Machine-learning estimates, not calculations

Formula & Method & Remark & Work of separation W_sep [J m⁻²] \\
\hline
R-3c Cr2O3(0001) with a Cmcm Ca3VN3(010) overlayer & ML-r2SCAN+rVV10 & - & 2.84 \\
Fm-3m BaS(100) with a P4_2/mnm IrO2(100) overlayer & ML-r2SCAN+rVV10 & this method failed a lab check: work of separation & 1.35 \\
Ia-3 Ho2O3(110) with an I4_1/amd Sn(101) overlayer & ML-r2SCAN+rVV10 & this method failed a lab check: work of separation & 0.89 \\
P-6m2 ZrTe(10-10) with a Pnnm Zr2Se(100) overlayer & ML-r2SCAN+rVV10 & - & 0.87 \\
Fm-3m Pd(100) with a P6_3/mmc Ti(10-11) overlayer & ML-r2SCAN+rVV10 & - & 5.9 \\
R-3m MgCN2(11-20) with a Pnma IrGe(001) overlayer & ML-r2SCAN+rVV10 & this method failed a lab check: work of separation & 0.74 \\
I4mm BaSrTi2O6(110) [perovskite (100)] with a P-43m Cu3VSe4(100) overlayer & ML-r2SCAN+rVV10 & - & 0.98 \\
Pm-3m HoRh(100) with a Fm-3m Pt(111) overlayer & ML-r2SCAN+rVV10 & - & 4.5 \\
Fm-3m ThN(100) on Pnma SrTa2O6(100) & ML-r2SCAN+rVV10 & this method failed a lab check: work of separation & 1.5 \\
Fm-3m MnSe(100) with a Pm-3m FeNi3(100) overlayer & ML-r2SCAN+rVV10 & this method failed a lab check: work of separation & 1.94 \\
Pnma Ni2Si(101) with a P4/nmm ZrS(001) overlayer & ML-r2SCAN+rVV10 & - & 1.42 \\
Pnma LaYO3(100) with a Fm-3m CaO(100) overlayer & ML-r2SCAN+rVV10 & - & 1.21 \\